# Neural-network predictions for materials that may not exist

Compound	Method	Density [g/cm^3]
melt-quenched amorphous Y0.47Al0.33Ga0.2O1.5	an ML model of a learned potential	4.34
melt-quenched amorphous As40Se52Te8	an ML model of a learned potential	4.39